Machine-learning estimates, not calculations

We ran ML-r2SCAN+rVV10 on P6/mmm YCo5(10-10) on P42/nmc Nb4O5(100) and found that its ideal work of separation (W_sep) is 4.41 J m⁻². We ran ML-r2SCAN+rVV10 on CaGeN2(001) [I-42d] on top of Ag2O3(010) [Fdd2] and found that its ideal work of separation (W_sep) is 3.55 J m⁻². When Ta5Si3(110) [I4/mcm] on top of Ca3BiN(110) [Pm-3m] is calculated with ML-r2SCAN+rVV10 (remark: this method failed a lab check: work of separation), the ideal work of separation (W_sep) is 2.12 J m⁻². We ran ML-r2SCAN+rVV10 on CoAl(110) on VSi-ended V3Si(001) (A15 structure) (remark: this method has passed no lab check, and failed one on pairs that react) and found that its separation work is 4.36 J m⁻². When Ba(110) on Ti-ended Ti2SC(0001) (211 MAX structure) is calculated with ML-r2SCAN+rVV10 (remark: this method has passed no lab check, and failed one on pairs that react), the separation work is 1.68 J m⁻². We ran ML-r2SCAN+rVV10 on ScAlN2(110) [Pmc2_1] [wurtzite (10-10)] on top of RbSmSe2(10-11) [R-3m] and found that its ideal work of separation (W_sep) is 0.82 J m⁻². When Pbcn V2C(010) on R-3c TeO3(10-11) is calculated with ML-r2SCAN+rVV10 (remark: this method failed a lab check: work of separation), the ideal work of separation (W_sep) is 5.77 J m⁻². When Pm(0001) [P6_3/mmc] on top of ThRh3(111) [Pm-3m] is calculated with ML-r2SCAN+rVV10, the ideal work of separation (W_sep) is 3.31 J m⁻². When CsS(101) [Immm] on top of AlGaN2(100) [Pmc2_1] [wurtzite (11-20)] is calculated with ML-r2SCAN+rVV10, the ideal work of separation (W_sep) is 0.44 J m⁻². When Bi(0001) on Ga-ended Ti2GaC(0001) (211 MAX structure) is calculated with ML-r2SCAN+rVV10 (remark: this method has passed no lab check, and failed one on pairs that react), the separation work is 0.77 J m⁻². When Au(100) [Fm-3m] on top of Fe3Al(100) [Fm-3m] is calculated with ML-r2SCAN+rVV10, the ideal work of separation (W_sep) is 3.92 J m⁻². We ran ML-r2SCAN+rVV10 on P63/mmc Ta3AlC2(0001) on Fm-3m RbBr(100) (remark: this method failed a lab check: work of separation) and found that its ideal work of separation (W_sep) is 0.56 J m⁻². When Ba2SnO4(001) [I4/mmm] on top of Sc2O2S(0001) [P6_3/mmc] is calculated with ML-r2SCAN+rVV10, the ideal work of separation (W_sep) is 0.75 J m⁻². When P6/mmm AlB2(0001) on P4/mmm CoPt(001) is calculated with ML-r2SCAN+rVV10, the ideal work of separation (W_sep) is 5.19 J m⁻². When CaS(100) [Fm-3m] on top of MgBe2N2(10-11) [P-3m1] is calculated with ML-r2SCAN+rVV10, the ideal work of separation (W_sep) is 0.47 J m⁻². We ran ML-r2SCAN+rVV10 on W(110) [Im-3m] on top of HoTl(100) [Pm-3m] and found that its ideal work of separation (W_sep) is 3.52 J m⁻². When the MoSi-terminated A15-structured Mo3Si(001)/V(110) interface is calculated with ML-r2SCAN+rVV10 (remark: this method has passed no lab check, and failed one on pairs that react), the separation work is 5 J m⁻². When Pd(100) [Fm-3m] on top of Sm2O2S(0001) [P-3m1] is calculated with ML-r2SCAN+rVV10 (remark: this method failed a lab check: work of separation), the ideal work of separation (W_sep) is 1.56 J m⁻². When CoGa(110) [Pm-3m] on top of Pt(100) [Fm-3m] is calculated with ML-r2SCAN+rVV10, the ideal work of separation (W_sep) is 4.28 J m⁻². When NbAs(103) [I4_1md] on top of BaSrTi2O6(100) [I4mm] [perovskite (110)] is calculated with ML-r2SCAN+rVV10 (remark: this method failed a lab check: work of separation), the ideal work of separation (W_sep) is 1.01 J m⁻². We ran ML-r2SCAN+rVV10 on Nd2O2S(0001) [P-3m1] on top of PbSb2O6(11-20) [P-31m] and found that its ideal work of separation (W_sep) is 1.36 J m⁻². When Ti3AlC2(0001) [P6_3/mmc] on top of BaS3(100) [P-42_1m] is calculated with ML-r2SCAN+rVV10 (remark: this method failed a lab check: work of separation), the ideal work of separation (W_sep) is 4.37 J m⁻². When InNbO4(010) [P2/c] on top of Sr3SiO(100) [Pnma] is calculated with ML-r2SCAN+rVV10, the ideal work of separation (W_sep) is 1.44 J m⁻². When PtGeSe(010) [Pca2_1] on top of SrAgP(10-10) [P6_3/mmc] is calculated with ML-r2SCAN+rVV10, the ideal work of separation (W_sep) is 0.81 J m⁻². We ran ML-r2SCAN+rVV10 on Fm-3m NaBr(100) on C2/m Ga4GeO8(20-1) and found that its ideal work of separation (W_sep) is 0.25 J m⁻². When TiO(20-1) [C2/m] on top of Nb3S4(10-10) [P6_3/m] is calculated with ML-r2SCAN+rVV10, the ideal work of separation (W_sep) is 1.5 J m⁻². When NiB(010) [Cmcm] on top of PbF2(111) [Fm-3m] is calculated with ML-r2SCAN+rVV10 (remark: this method failed a lab check: work of separation), the ideal work of separation (W_sep) is 0.71 J m⁻². When LaAsTe(001) [Pnma] on top of SrN6(011) [Fddd] is calculated with ML-r2SCAN+rVV10, the ideal work of separation (W_sep) is 0.44 J m⁻². We ran ML-r2SCAN+rVV10 on I4/mmm Bi2O2Se(103) on F-43m BAs(110) and found that its ideal work of separation (W_sep) is 0.91 J m⁻². We ran ML-r2SCAN+rVV10 on YZn(110) [Pm-3m] on top of Ta4N5(001) [I4/m] and found that its ideal work of separation (W_sep) is 2.51 J m⁻². We ran ML-r2SCAN+rVV10 on YSi2(001) [I4_1/amd] on top of ScGe(010) [Cmcm] and found that its ideal work of separation (W_sep) is 2.22 J m⁻². When TiN(100) [Fm-3m] on top of AuZn(100) [Pm-3m] is calculated with ML-r2SCAN+rVV10, the ideal work of separation (W_sep) is 1.45 J m⁻².